Calculated results with some random noise added

Calculations on a single Mg atom replacing Si paired with one H atom in an interstitial position at nearest-neighbour distance in α-quartz SiO2 with approximate HSE06 (remark: the host may rearrange around Mg_Si–H_i(+2); the host may rearrange around Mg_Si(+1); a lower state of Mg_Si(+1) may be missing) yield a binding energy (positive if they attract) (Mg_Si(+1) + H_i(+1) → Mg_Si–H_i(+2)) of 0.95 eV.
With approximate HSE06, we obtain for C on the O sublattice with one H atom in an interstitial position as its nearest neighbour in baddeleyite (ZrO2) a binding energy (positive if they attract) (C_O(0) + H_i(+1) → C_O–H_i(+1)) of 1.51 eV.
Calculations on the nearest-neighbour configuration of one O atom in an interstitial position and W at a site normally held by Hf in HfZrO4 in Pc (an ordered alloy) with approximate HSE06 (remark: W_Hf–O_i(-5) may not be converged; some electrons of W_Hf–O_i(-5) may be the host's own; some electrons of W_Hf(-3) may be the host's own) yield a pair binding energy at total charge -5 of -0.15 eV.
Calculations on the V_O-H_i pair in hexagonal La2O3 with approximate HSE06 (remark: the atom fills the vacancy) yield an energy lowering upon pairing, v_O(+2) + H_i(-1) → v_O–H_i(+1) of 1.43 eV.